However they are worded, all statements below give machine-learned estimates of the named method's results, not calculations or measurements. Some random noise has been added.

Here the association energy (energy released on pairing, with all species neutral) for substitutional Li on the Ge site and an interstitial Ni atom in adjacent positions in the SiGe (F-43m) lattice is given by estimated HSE06 as 3.4 eV.
In estimated r2SCAN, the segregation energy (best interface site versus semiconductor bulk, negative values favour pile-up) associated with substitutional In on the Si site located at the Si(110)/YPt2 boundary (remark: an idealized interface) is -2.1 eV.
With exchange and correlation described by estimated r2SCAN, the segregation energy per dopant atom for the Mg/Si(111) interface with the Cu interstitial (remark: an idealized interface) is about -1.5 eV.
System: Na substituting for Ge with Sr on a host lattice site as its nearest neighbour in germanium; functional: estimated HSE06; complex binding energy (sum of the two neutral formation energies minus that of the neutral pair): about 2.87 eV.
Question: For Zn on a host lattice site at the interface between amorphous HfSiO4 and Si(001) (remark: an idealized interface; a learned potential made the glass), what is the energy of segregation (dopant at the optimal interface site minus dopant in the semiconductor) in estimated r2SCAN? Answer: about 0.05 eV.
